Estimates, from a fitted model

compound | ML-estimated work function [eV]
B₂F: 5.02
CrPd₂: 4.76
AlAs₂CuSe₆: 5.51
La₀.₂₇Sr₀.₇₃B₆: 2.54
P0.9958Se0.0042: 4.27
Mg2As0.35P1.65O7: 5.45
cubic La₀.₉Ho₀.₁Ag₆.₂ [Pm3̄m]: 3.87
BaY₁.₂Sc₀.₈Cu₂N₄: 3.04